InGa7N8 (F-43m), neutral N vacancy, N-rich by ML-r²SCAN -> defect formation energy 2.38 eV
Ti$_{2}$V$_{3}$Fe$_{8}$O$_{12}$F$_{15}$ (P$\bar{1}$) by ML-r2SCAN+U -> mean electron mass 11.2 m_e
Sr$_{3}$Al$_{2}$N$_{4}$(001) surface (Pnna) by ML-r²SCAN -> ionization energy 2.19 eV
Ag4CdSi2S7 (Cc), Eu on Cd's site, in the growth that favours it most by ML-r2SCAN with HSE06 band edges (remark: further charges may be stable) -> formation energy with Fermi level in mid gap 0.52 eV
SrPdSb (P$\bar{6}$m2) by ML-PBEsol + spin-orbit coupling -> phonon-limited resistivity at 300 K 24.2 μΩ cm
BiPSe4 (P42/mnm), Bi migration by the vacancy mechanism, charge: 3, path: the easiest by ML-HSE06 on a learned potential's paths -> migration barrier 1.05 eV
In$_{0.6875}$Ga$_{0.3125}$As$_{0.75}$P$_{0.25}$/In$_{0.3125}$Al$_{0.6875}$As$_{0.875}$Sb$_{0.125}$ heterojunction, pseudomorphic on InP(001) by ML-HSE06 + spin-orbit coupling (remark: this method failed a lab check) -> electron barrier from the first layer into the second 0.75 eV
Ag(001) coating on Sc-terminated ScB$_{2}$(11$\bar{2}$1) by ML-r2SCAN+rVV10 (remark: this method failed a lab check) -> work of separation 1.92 J/m²